ML-r²SCAN with HSE06 band edges predicts that Cd2SeTe(001) contacted by TiPdGe (remark: this method failed a lab check) has an E_c − E_F at the interface of 0.0 eV.